amorphous Sb48Ta52 by ML-r2SCAN+rVV10 (remark: a learned potential made the glass) => formation energy 0.06 eV/atom
ordered ZnTe0.5S0.5 (space group P3m1), Ni_Zn defect, in the growth limit that most favours this defect by ML-r2SCAN+rVV10 with HSE06 band edges (remark: further charges may be stable) => formation energy with Fermi level in mid gap 0.49 eV